Estimated by a model fitted to DFT

When P on Zr's site next to Si on Hf's site in HfZrO4 (Pc) (an ordered alloy) is calculated with ML-predicted DFT-HSE06, the binding energy E_b (P_Zr′ + Si_Hf^{×} → (P_Zr–Si_Hf)′, positive = bound) is 0.81 eV.
When a pair made of a beryllium substitutional on indium and an oxygen interstitial in cubic indium oxide is calculated with ML-predicted DFT-HSE06 (remark: shallow levels aren't counted), the (+2/+1) thermodynamic transition level below the conduction band edge is 2.11 eV.
When V_C-mediated Ca_C diffusion in silicon carbide (P6_3mc) (4H, charge state -2) is calculated with ML-DFT-r2SCAN, the migration barrier is 4.35 eV.
We ran surrogate DFT-HSE06 on a pair made of a lithium substitutional on lanthanum and a molybdenum substitutional on lanthanum in A-lanthanum oxide and found that its binding energy E_b (Li_La′′ + Mo_La^{•••} → (Li_La–Mo_La)^{•}, positive = bound) is 1.19 eV.
We ran estimated DFT-HSE06 on a pair made of an oxygen monovacancy and interstitial cobalt in B1 magnesium oxide and found that its binding energy E_b (Fermi energy at mid-gap, positive = bound) is 0.54 eV.
When a pair made of a tungsten substitutional on zirconium and interstitial fluorine in monoclinic zirconia (P2_1/c) is calculated with ML-DFT-HSE06, the binding energy E_b (neutral defects, positive = bound) is 2.6 eV.
When C on O's site next to Mg on Ti's site in rutile TiO2 (P42/mnm) is calculated with estimated DFT-HSE06, the binding energy E_b (C_O′ + Mg_Ti′′ → (C_O–Mg_Ti)′′′, positive = bound) is -0.33 eV.
When a pair made of a magnesium substitutional on molybdenum and interstitial chromium in molybdenite (molybdenum disulfide) (P6_3/mmc) is calculated with ML-DFT-HSE06, the binding energy E_b (Fermi energy at the conduction band edge, positive = bound) is 2.09 eV.
We ran ML-DFT-HSE06 on a pair made of a copper substitutional on cadmium and an indium substitutional on cadmium in sphalerite-type cadmium telluride and found that its binding energy E_b (Cu_Cd′ + In_Cd^{•} → (Cu_Cd–In_Cd)^{×}, positive = bound) is 0.33 eV.
When a pair made of a zinc substitutional on tin and a zirconium substitutional on tin in rutile tin dioxide is calculated with ML-estimated DFT-HSE06 (remark: shallow levels aren't counted), the (+1/0) thermodynamic transition level above the valence band edge is 0.38 eV.
We ran estimated DFT-HSE06 on a pair made of an indium substitutional on gallium and a lanthanum substitutional on gallium in zinc-blende gallium arsenide and found that its binding energy E_b (neutral defects, positive = bound) is -0.03 eV.
We ran ML-estimated DFT-HSE06 on a pair made of a germanium substitutional on aluminum and interstitial oxygen in wurtzite aluminum nitride (remark: shallow levels aren't counted) and found that its (+1/-1) thermodynamic transition level above the valence band edge is 2.54 eV.